Neural-network predictions for known or invented materials (not simulated directly):

With ML-r2SCAN+rVV10, we obtain for a RuO2 (101)/MgPSe3 (0001) junction (remark: this method failed a lab check) a work of separation of 0.37 J/m². Calculations on FeGa2Ru (space group Immm, No. 71) with ML-r²SCAN yield a shear modulus of 80 GPa. Calculations on a-SiAsTeSe (atomic ratio Si:As:Te:Se = 11:8:59:22) with ML-r2SCAN+rVV10 (remark: a learned potential made the glass) yield a density of 4.94 g/cm³. With ML-r2SCAN+D3, we obtain for amorphous Sb25Si6S69 (remark: a learned potential made the glass) a formation energy of -0.21 eV/atom.